The numbers that follow are not calculations or measurements: all are machine-learned estimates of what the specified method would give. Some random noise has been added.

Applied to Pb (001) on Ta-terminated TaB<sub>2</sub> (0001) with N at a dose of 9.1e14 cm^-2 where the two meet (remark: not checked against measurements), estimated DFT-r2SCAN gives the relaxed work of separation (impurity left on the energetically preferred surface) as 0.5 J/m².
The predicted relaxed work of separation (cost per unit area of detaching the film, with the impurity on the more favourable face) for a layer of Ir (111) on a substrate of ZnAl<sub>2</sub>O<sub>4</sub> (001) with an amount of S equivalent to 0.57 ML sandwiched between them (remark: this method failed a lab check: a work of adhesion's change between two substrates), using estimated r2SCAN+rVV10, is about 0.3 J/m².
For the Cu (001)/CoSi (110) boundary decorated with Mn at 3/4 monolayer coverage (remark: this method has passed no lab check, and failed one on pairs that react), estimated r2SCAN+rVV10 gives the relaxed adhesion energy (work per area to split the interface, minimized over which surface keeps the impurity) as 3.9 J/m².
For the work of separation for corundum-type Al<sub>2</sub>O<sub>3</sub> (11-20) coated with Ta (110), with an amount of Si equivalent to 2/3 ML at the boundary (remark: not checked against measurements), the estimated DFT-r2SCAN value is 1.1 J/m².
At the estimated DFT-r2SCAN level, the relaxed separation energy per unit area for a film of Ag (111) on Ta-terminated ε-TaN-type TaN (0001) with Mn at 6.4 atoms per nm² at the interface (remark: not checked against measurements) is 2.6 J/m².
Going by estimated r2SCAN+rVV10, the relaxed separation energy per unit area for WSi<sub>2</sub> (001) coated with Ga (010), with F at a dose of 3.2e14 cm^-2 at the boundary (remark: this method has passed no lab check, and failed one on pairs that react) should be about 1.3 J/m².
[estimated DFT-r2SCAN] The relaxed work of separation for a film of Ru (0001) on B-terminated HfB<sub>2</sub> (0001) with B at 6.7 atoms per nm² at the interface (remark: not checked against measurements) is about 3.22 J/m².
For the work of separation (relaxed separated slabs minus the joined interface, per unit area, with the impurity on its preferred side) of a layer of Re (0001) on a substrate of MoSi<sub>2</sub> (001) with B at 1/4 monolayer coverage sandwiched between them (remark: not checked against measurements), estimated DFT-r2SCAN yields 3.84 J/m².
We consider the In (101)/Al-terminated Ti<sub>2</sub>AlN (0001) stack with 5.8e14 atoms/cm² of O between the layers (remark: this method has passed no lab check, and failed one on pairs that react), for which the estimated r2SCAN+rVV10 relaxed interfacial work of separation is about 0.7 J/m².
The relaxed separation work (lower of the values for leaving the impurity on the film or on the substrate) obtained with estimated DFT-r2SCAN for Na (110) on polar orthorhombic hafnia-type ZrO<sub>2</sub> (210) with 8.6 atoms of H per square nanometre trapped beneath the film (remark: not checked against measurements) is 1.2 J/m².
The estimated r2SCAN+rVV10 relaxed work of separation (impurity left on the energetically preferred surface) for an interface holding Zr at a coverage of 0.36 ML between Pt (001) and IrO<sub>2</sub> (100) (remark: this method has passed no lab check, and failed one on pairs that react) is about 2.51 J/m².
Within estimated r2SCAN+rVV10, the work of adhesion (energy per area to part the interface into relaxed surfaces, leaving the impurity where the energy is lower) for Pt (111) deposited over 9.0e14 atoms/cm² of O on ZnO (10-10) (remark: this method failed a lab check: a work of adhesion's change between two substrates) comes to 0.9 J/m².
The relaxed separation work that estimated DFT-r2SCAN assigns to K (110) deposited over an amount of H equivalent to 0.50 ML on C-terminated W<sub>2</sub>C (110) (remark: not checked against measurements) is about 1.3 J/m².
In estimated r2SCAN+rVV10, the work of separation associated with Bi (0001) on V-terminated V<sub>2</sub>AlC (0001) with 3.5 S atoms per square nanometre trapped beneath the film (remark: this method has passed no lab check, and failed one on pairs that react) is 1.0 J/m².
Property: film-substrate work of separation (including relaxation, with the impurity remaining on the surface where it is more stable); system: the Ti (0001)-on-NbO (110) interface carrying 8.0e14 O atoms per square centimetre (remark: this method has passed no lab check, and failed one on pairs that react); estimated r2SCAN+rVV10 value: 3.0 J/m².
Q: What is the estimated r2SCAN+rVV10 work of separation for Rh (111) bonded to WO<sub>3</sub> (010) with 1.2e15 S atoms per square centimetre in between (remark: this method failed a lab check: a work of adhesion's change between two substrates)? A: 0.3 J/m².
